# A fitted model's guesses for possibly hypothetical materials (not first-principles results)

Crystal & Space group & Functional & Theoretical density [g/cc] \\
\hline
Rh$_2$SnGa & P2$_1$/c, No. 14 & ML-r2SCAN+rVV10 & 10.2 \\
Cd$_3$BrF$_5$ & R$\bar{3}$m, No. 166 & ML-r2SCAN+rVV10 & 5.86 \\
PbZr$_3$O$_8$ & P$\bar{4}$2m, No. 111 & ML-r2SCAN & 7.14 \\
Ti$_6$GeN$_4$O$_5$ & P$\bar{3}$, No. 147 & ML-r2SCAN & 4.52 \\
MnTa$_3$ & P6$_3$/mmc, No. 194 & ML-r2SCAN & 15.0 \\
CoAlO3 & R-3c & ML-r2SCANh & 5.27 \\
V$_3$Cr$_3$Fe$_3$B$_6$C$_2$ & P2$_1$/m, No. 11 & ML-r2SCAN & 6.29 \\
FrBrF$_4$ & I4/mcm, No. 140 & ML-r2SCAN & 4.70 \\